Machine-learning estimates, not calculations

rutile-type RuO2(101)/yellow TlI(010) was studied in ML-r²SCAN+rVV10 (remark: this method failed a lab check: work of separation), where its interfacial work of separation equals 0.56 J m-2.
the NbC(001)/TiAl(101) interface was studied in ML-r²SCAN+rVV10 (remark: this method has passed no lab check, and failed one on pairs that react), where its interfacial work of separation equals 2.8 J m-2.
tetragonal Ti2N(210)/SiC(110) (F-43m) was studied in ML-r²SCAN+rVV10 (remark: this method failed a lab check: work of separation), where its interfacial work of separation equals 3.88 J m-2.
MgCu2-type HfMo2(110)/trigonal SiO2(10-10) was studied in ML-r²SCAN+rVV10 (remark: this method failed a lab check: work of separation), where its interfacial work of separation equals 3.5 J m-2.
Pm-3m LuPd(100) on Fm-3m Na2O(111) was studied in ML-r²SCAN+rVV10 (remark: this method failed a lab check: work of separation), where its interfacial work of separation equals 1.14 J m-2.
Within ML-r²SCAN+rVV10, hexagonal ZnO(11-20)/orthorhombic InGaN2(010) [wurtzite (10-10)] is found to have an interfacial work of separation of 1.66 J m-2.
cubic Ca(110)/hexagonal WC(10-10) was studied in ML-r²SCAN+rVV10, where its interfacial work of separation equals 2.79 J m-2.
tetragonal Ti5Se4(110)/cubic LuMg(100) was studied in ML-r²SCAN+rVV10, where its interfacial work of separation equals 1.77 J m-2.
Within ML-r²SCAN+rVV10, cubic ScAl3(111)/hexagonal YB2(10-10) is found to have an interfacial work of separation of 3.63 J m-2.
bct In(101)/body-centered cubic Mo(111) was studied in ML-r²SCAN+rVV10, where its interfacial work of separation equals 3.06 J m-2.
tetragonal Mn2Au(110)/tetragonal Pt2Si(101) was studied in ML-r²SCAN+rVV10, where its interfacial work of separation equals 2.64 J m-2.
Within ML-r²SCAN+rVV10, R-3m NaErS2(10-14) on Pca21 CoAsS(100) is found to have an interfacial work of separation of 0.74 J m-2.
hexagonal Be(10-11)/face-centered cubic Pt(100) was studied in ML-r²SCAN+rVV10, where its interfacial work of separation equals 5.42 J m-2.
Within ML-r²SCAN+rVV10, cubic ScS(100)/cubic Laves phase LuIr2(110) is found to have an interfacial work of separation of 3.07 J m-2.
Cmcm FeAl6(111) on R-3m Ba3Nb2O8(01-12) was studied in ML-r²SCAN+rVV10 (remark: this method failed a lab check: work of separation), where its interfacial work of separation equals 0.98 J m-2.
Within ML-r²SCAN+rVV10, tetragonal SrGa4(103)/hexagonal SrAgP(10-10) (remark: this method failed a lab check: work of separation) is found to have an interfacial work of separation of 1.1 J m-2.
Within ML-r²SCAN+rVV10, Pm-3m ThRh3(100) on P42/mnm TaO2(100) is found to have an interfacial work of separation of 2.19 J m-2.
hexagonal Co(10-11)/cubic CoSi2(111) was studied in ML-r²SCAN+rVV10, where its interfacial work of separation equals 3.92 J m-2.
Within ML-r²SCAN+rVV10, orthorhombic PtSi(011)/monoclinic NbSb2(001) is found to have an interfacial work of separation of 2.68 J m-2.
Within ML-r²SCAN+rVV10, cubic SrS(100)/tetragonal AgInS2(110) is found to have an interfacial work of separation of 0.64 J m-2.
Within ML-r²SCAN+rVV10, rhombohedral RbTbSe2(10-11)/orthorhombic ZnGeN2(100) is found to have an interfacial work of separation of 0.61 J m-2.
cubic BeSe(110)/high-temperature hexagonal BaAl2O4(0001) was studied in ML-r²SCAN+rVV10, where its interfacial work of separation equals 1.06 J m-2.
rhombohedral KTbS2(10-11)/trigonal CaZn2P2(10-11) was studied in ML-r²SCAN+rVV10, where its interfacial work of separation equals 0.67 J m-2.
Within ML-r²SCAN+rVV10, tetragonal Mo5Si3(101)/hexagonal Nb4AlC3(0001) is found to have an interfacial work of separation of 4.51 J m-2.